amorphous Al2O3/Ni3Ca interface by ML-r²SCAN (remark: a learned potential made the glass; this method failed a lab check) => effective workfunction Φ_eff 3.46 eV
SiO2/HfO2 (amorphous, oxide dipole layer with Tb/W = 50/50) by ML-r²SCAN (remark: a learned potential made the glass; this method failed a lab check; the HfO2 is largely crystalline) => ΔVt -0.229 V